Output of a DFT surrogate (not simulated directly):

When a (30-31) slab of Ba₇Ti₇Bi₁₀ in P-62m, No. 189 is calculated with ML-r²SCAN, the work function Φ is 3.13 eV.

When an Ag(111) contact to ML MoSe₂ is calculated with ML-r2SCAN+rVV10 with HSE06 band edges (remark: this method failed a lab check), the n-SBH is 0.46 eV.

When the (210) surface of TmN in Fm-3m (from the bulk band edges) is calculated with ML-r²SCAN (remark: 4f levels left out), the ionisation energy is 3.41 eV.

We ran ML-r²SCAN on amorphous Co61Mo39 (remark: a learned potential made the glass) and found that its energy of formation ΔEf is 0.24 eV atom⁻¹.

When CaCu₄NiTe₃Se₂ in P4/mmm, No. 123 is calculated with ML-r²SCAN, the estimated band gap is 0.00 eV.

We ran ML-HSE06 + spin-orbit coupling on the InAlP (In content 87.5%)–In₀.₁₂₅Al₀.₈₇₅As₀.₉₃₇₅P₀.₀₆₂₅ heterointerface grown on In₀.₈₁₂₅Ga₀.₁₈₇₅P(001) (remark: this method failed a lab check) and found that its barrier height for electrons going from In₀.₈₇₅Al₀.₁₂₅P to In₀.₁₂₅Al₀.₈₇₅As₀.₉₃₇₅P₀.₀₆₂₅ is 0.23 eV.

We ran ML-r²SCAN on Na₁₂CaO₇ in R-3, No. 148 (at 300 K) and found that its lattice contribution to thermal conductivity in the isotopically pure limit is 3.11 W m-1 K-1.

We ran ML-r²SCAN on AcNi₂Ge in R-3m, No. 166 (remark: without LO-TO splitting) and found that its maximum zone-center phonon frequency (no LO-TO splitting) is 254 cm-1.

We ran ML-r2SCAN+rVV10 with HSE06 band edges on Pm-3m HoHg(110) on Pnma GeS(100) (remark: this method failed a lab check; 4f levels left out) and found that its n-SBH is 0.54 eV.

We ran ML-HSE06 + spin-orbit coupling on InAs0.875Sb0.125/GaAs0.5625Sb0.4375 on GaSb(001) (remark: this method failed a lab check) and found that its barrier height for holes going from InAs₀.₈₇₅Sb₀.₁₂₅ to GaAs₀.₅₆₂₅Sb₀.₄₃₇₅ is -0.31 eV.

When Si/Rh site exchange in SiRuRh₂Se₃ in I4₁22, No. 98 (charge: 0) is calculated with ML-r²SCAN, the formation energy of a close antisite pair is 2.72 eV.

We ran ML-r2SCAN+rVV10 on a film of CuPd(110) on Sc-terminated ScB₂(11−21) (remark: this method failed a lab check) and found that its separation work is 3.02 J/m^2.

We ran ML-r²SCAN on Ca₂PtZrO₆ in P2₁/c, No. 14 and found that its estimated band gap is 2.07 eV.

We ran ML-r²SCAN on Rh₃GeSi₅ in P3m1, No. 156 and found that its elastic shear modulus is 33.4 GPa.

When the (01-12) surface of AuSnS2 in R-3m is calculated with ML-r²SCAN, the work function Φ is 5.02 eV.

We ran ML-r²SCAN on Ag₄MoTeO₈ in F-43m, No. 216 and found that its elastic shear modulus is 10.1 GPa.